Estimated by a model fitted to DFT

| crystal | symmetry | case | theory | result |
|---|---|---|---|---|
| rock-salt MgO | - | Cu atom occupying a Mg site next to a Hf_Mg substitution | ML-predicted HSE06 | energy lowering upon pairing, Cu_Mg(0) + Hf_Mg(+2) → Cu_Mg–Hf_Mg(+2) 0.21 eV |
| monoclinic HfO2 | - | one F atom in place of a host O atom adjacent to the I-on-O substitution | ML-predicted HSE06 | defect-pair binding energy for F_O(+1) + I_O(+5) → F_O–I_O(+6) -0.66 eV |
| diamond cubic Si | Fd-3m | gallium in place of one silicon atom paired with magnesium on the silicon site | surrogate HSE06 | binding energy for all-neutral constituents 1.35 eV |
| 4H-SiC | P63mc | nearest-neighbour configuration of substitutional Nb on the C site and a single B atom replacing C | ML-predicted HSE06 | association energy for B_C(0) + Nb_C(+2) → B_C–Nb_C(+2) 0.98 eV |